Approximate values from a learned model for known or invented materials

We ran ML-r²SCAN+rVV10 on Ag3PO4(100)/NaH(100) (remark: this method failed a lab check) and found that its work of separation is 1.1 J/m².
We ran ML-r²SCAN+rVV10 on SrCaSi(001)/CuGaSe2(103) (remark: this method failed a lab check) and found that its work of separation is 1.6 J/m².
When CrB(021)/Pt2Ge3(100) is calculated with ML-r²SCAN+rVV10 (remark: this method failed a lab check), the work of separation is 3.8 J/m².
We ran ML-r²SCAN+rVV10 on Au(100)/YOF(0001) (remark: this method failed a lab check) and found that its work of separation is 0.5 J/m².
We ran ML-r²SCAN+rVV10 on Pnma LaFeO3(110) on Fm-3m TiC(100) (remark: this method failed a lab check) and found that its work of separation is 1.4 J/m².
When R-3m Sb(0001) on P-6m2 WC(11-20), fit 3 is calculated with ML-r²SCAN+rVV10 (remark: this method failed a lab check), the work of separation is 1.8 J/m².
We ran ML-r²SCAN+rVV10 on Sr(10-11)/Y2Ge2O7(001) (remark: this method failed a lab check) and found that its work of separation is 2.4 J/m².
When Pm-3m YZn(100) on P-3m1 CaZn2P2(0001) is calculated with ML-r²SCAN+rVV10 (remark: this method failed a lab check), the work of separation is 2.2 J/m².
We ran ML-r²SCAN+rVV10 on Ta2O5(111)/SrZnO2(001) (remark: this method failed a lab check) and found that its work of separation is 1.7 J/m².
We ran ML-r²SCAN+rVV10 on Ir3Ge7(100)/Cu2GeTe3(010) (remark: this method failed a lab check) and found that its work of separation is 1.1 J/m².
When Cd(0001)/IrGe(101) is calculated with ML-r²SCAN+rVV10 (remark: this method failed a lab check), the work of separation is 1.9 J/m².
When I4/mcm Fe2B(001) on Pmn21 Ag3AsS4(010) is calculated with ML-r²SCAN+rVV10 (remark: this method failed a lab check), the work of separation is 2.4 J/m².